Learned estimates of DFT results:

When orthorhombic Ba4CrGeS8 (Pmc21) is calculated with ML-r2SCANh, the static relative permittivity is 11.7.
When migration of the Cl vacancy in hexagonal KNiCl3 (P63cm) (ion charge: -1, path: the easiest) is calculated with ML-HSE06 on a learned potential's paths, the diffusion barrier is 0.43 eV.
When monoclinic HfPd9Bi2 (P21/c) is calculated with ML-r2SCAN, the estimated E_gap is 0.00 eV.
We ran ML-HSE06 + SOC on In0.75Ga0.25As0.75Sb0.25/In0.5Al0.5As0.875Sb0.125 on InAs(001) (remark: this method failed a lab check) and found that its Ev(first layer) - Ev(second layer) is 0.25 eV.